Surrogate-model predictions

With ML-predicted r2SCAN+rVV10, we obtain for Al(001) on TaN(10−11) (ε-TaN structure) (remark: this method has passed no lab check, and failed one on pairs that react) a work of separation of 2.64 J/m².